Machine-learning estimates, not calculations

surrogate HSE06 predicts that molybdenum incorporated on the hafnium sublattice next to zirconium incorporated on the hafnium sublattice in monoclinic HfO2 [P2_1/c] (remark: shallow levels aren't counted) has a transition level below conduction band (+2/+1) of 3.12 eV.
estimated r2SCAN gives migration of the As_Pt–Va_Pt pair in Pt a migration barrier of 0.78 eV.
ML-HSE06 gives gallium incorporated on the tellurium sublattice next to indium incorporated on the zinc sublattice in ZnTe (remark: shallow levels aren't counted) a transition level above valence band (+1/0) of 0.18 eV.
ML-predicted r2SCAN predicts that migration of the B_N–Va_N pair in WC-type TaN [P-6m2] has a migration barrier of 4.56 eV.